Properties predicted by machine learning for materials that may not exist (not calculations).

## RbCuCl₃ (rubidium copper chloride) (space group No. 14), at 300 K
ML-r2SCAN+rVV10 results
frequency below which phonons contribute 50% of κL: 27.9 cm-1

## Gd2SO6 (space group I-42m)
ML-r2SCAN meta-GGA results
effective mass of conduction electrons within the a–b plane: 12.5 mₑ

## CrPSe₃S (space group No. 12)
ML-r2SCAN+rVV10 and PBEsol+U results
total IR intensity: 1233 km/mol

## SnSe(100) (Pnma)/AlInN₂(010) [wurtzite (10-10)] junction
ML-r2SCAN+rVV10 results
smallest cross-interface atomic separation: 2.14 angstrom